Surrogate-model predictions

BAs (boron monoarsenide) (space group F4̄3m), germanium–vacancy pair moving on the boron sublattice, zinc-blende, 2+ charge state
functional: ML-r²SCAN
migration barrier: 4.15 eV

YOF (yttrium oxide fluoride) (space group R3̄m), iron diffusing interstitially, rhombohedral, neutral charge state
functional: surrogate HSE
migration barrier: 1.85 eV

ZnO (zinc monoxide) (space group P6₃mc), boron–vacancy pair moving on the zinc sublattice, wurtzite, 1- charge state
functional: ML-predicted HSE
migration barrier: 2.1 eV

GeO2 (space group P3121), Co migration by the interstitial mechanism, α-quartz, charge 0
functional: ML-estimated r²SCAN
migration barrier: 0.35 eV